- Gd8Zr3SiO20 [I4_1/amd], T/K = 300: ML-r²SCAN κ_ph 2.2 W/mK